A fitted model's guesses for materials that may not exist

According to ML-r²SCAN, quasi-harmonic to first order, Sn2MoO7 [P21] has a r2SCAN-calculated average linear thermal expansivity at T = 300 K of 5.3 ppm/K.
At the ML-DFT-r2SCAN level, SbGe7 [P-43m, #215] shows an average linear thermal expansivity at T = 300 K of 6.7 ppm/K.
According to ML-r²SCAN, quasi-harmonic to first order, LaYHoZrP4 [C2/m] has a r2SCAN-calculated average linear thermal expansivity at T = 300 K of 9.0 ppm/K.
At the ML-DFT-r2SCAN level, NbZr [I41md] shows an average linear thermal expansivity at T = 300 K of 6.8 ppm/K.
At the ML-r²SCAN+U level, BaV4Ag2Ir8O24 [P63, #173] shows an average linear thermal expansivity at T = 300 K of 5.8 ppm/K.
At the ML-r²SCAN, quasi-harmonic to first order level, SbPd4 [I4/m] shows a r2SCAN-calculated average linear thermal expansivity at T = 300 K of 14.4 ppm/K.
At the ML-r²SCAN+rVV10 level, ordered BiAs0.875P0.125 [F-43m, #216] shows an average linear thermal expansivity at T = 300 K of 9.0 ppm/K.
According to ML-r²SCAN, quasi-harmonic to first order, CdMn4Se5 [I4/m, #87] has a r2SCAN-calculated average linear thermal expansivity at T = 300 K of 17.2 ppm/K.